Surrogate-model predictions

3C-silicon carbide, complex of a substitutional Zn impurity at the Si site and a Ni interstitial / estimated HSE (remark: shallow levels aren't counted) / transition level above valence band (0/-1) 1.4 eV
rutile germanium dioxide, complex of a H interstitial and a K interstitial / ML-HSE (remark: shallow levels aren't counted) / transition level below conduction band (+2/0) 0.1 eV
diamond cubic silicon, complex of substitutional Se and a Na interstitial / surrogate HSE / binding energy (positive if they attract) (Se_Si(0) + Na_i(+1) → Se_Si–Na_i(+1)) 0.48 eV
ceria (CeO2) [Fm-3m], complex of a substitutional Al impurity at the Ce site and a substitutional Ba impurity at the Ce site / ML-HSE / binding energy (positive if they attract) (Al_Ce(0) + Ba_Ce(0) → Al_Ce–Ba_Ce(0)) 1.44 eV
cubic Sc2O3 [Ia-3], vacancy of Sc next to a vacancy of Sc / ML-HSE / binding energy (positive if they attract) (between neutral defects) 1.58 eV
zinc-blende ZnSe, migration of the P interstitial, net charge +5 / ML-predicted HSE / migration barrier 2.24 eV
zinc-blende gallium antimonide, complex of a substitutional Nb impurity at the Ga site and a native Ga interstitial / ML-HSE / binding energy (positive if they attract) (Nb_Ga(0) + Ga_i(+1) → Nb_Ga–Ga_i(+1)) 0.42 eV
β-gallium oxide [C2/m], complex of a substitutional As impurity at the O site and a substitutional S impurity at the O site / ML-predicted HSE / binding energy (positive if they attract) (As_O(0) + S_O(0) → As_O–S_O(0)) 0.39 eV
zinc-blende gallium arsenide [F-43m], complex of a substitutional F impurity at the As site and a substitutional Si impurity at the Ga site / ML-predicted HSE (remark: shallow levels aren't counted) / transition level below conduction band (+3/+1) 1.02 eV
α-alumina, complex of a substitutional Na impurity at the Al site and a substitutional Zn impurity at the Al site / estimated HSE / binding energy (positive if they attract) (Na_Al(0) + Zn_Al(-1) → Na_Al–Zn_Al(-1)) 0.51 eV
rhombohedral LaAlO3 [R-3c], Na on La's site next to Si on Al's site / ML-HSE (remark: shallow levels aren't counted) / transition level above valence band (0/-1) 0.39 eV
2H-tungsten diselenide [P6_3/mmc], complex of a substitutional Si impurity at the W site and a substitutional Zn impurity at the W site / surrogate HSE (remark: shallow levels aren't counted) / transition level above valence band (-2/-3) 1.26 eV
zinc-blende Si0.5Ge0.5 [F-43m], complex of a substitutional P impurity at the Ge site and a vanadium interstitial, ordered arrangement of the alloy atoms / ML-HSE / binding energy (positive if they attract) (Fermi level at the conduction band's bottom) 0.54 eV
2H-MoS2 [P63/mmc], Ca on Mo's site next to Ca on Mo's site / ML-predicted HSE / binding energy (positive if they attract) (Ca_Mo(0) + Ca_Mo(0) → Ca_Mo–Ca_Mo(0)) 1.74 eV
wurtzite aluminum nitride [P6_3mc], complex of a substitutional Sc impurity at the Al site and a substitutional Y impurity at the Al site / ML-predicted HSE / binding energy (positive if they attract) (Fermi level at the valence band's top) 0 eV
cubic boron arsenide [F-43m], complex of antisite B on the As sublattice and a substitutional Fe impurity at the B site / ML-estimated HSE / binding energy (positive if they attract) (B_As(-1) + Fe_B(-1) → B_As–Fe_B(-2)) 0.78 eV